amorphous Y59Zr33Si8 oxide was studied in ML-DFT (r2SCAN) (remark: a learned potential made the glass), where its ε(0) equals 19.2.

amorphous Mo85La15 oxide was studied in ML-DFT (r2SCAN) (remark: a learned potential made the glass), where its ε(0) equals 13.5.

the L12 TmIn3(100)/rhombohedral Ba2NF(0001) interface was studied in ML-r2SCAN+rVV10 (remark: this method failed a lab check), where its interface separation energy equals 0.94 J/m^2.

Within ML-r2SCAN+rVV10, amorphous Ta0.57Te0.29Hf0.14O2.285 (remark: a learned potential made the glass) is found to have a mass density of 7.10 g/cm^3.

Within ML-r2SCAN+U, Y3CrO5(OH)3(10-1) (P21/m) (from the bulk band edges) is found to have an IP of 4.52 eV.

Sr4ZnAl3(010) (Pmm2) was studied in ML-DFT (r2SCAN), where its surface energy σ equals 0.55 J/m^2.

Within ML-DFT (r2SCAN), AgGaS2 (P21/c) is found to have an electronic contribution to the dielectric constant from r2SCAN of 6.23.

Within ML-r2SCAN+rVV10 with HSE06 band edges, carbon replacing antimony in InSb (P63mc) (remark: further charges may be stable) is found to have an acceptor ionization energy (0/−1) of 0.02 eV.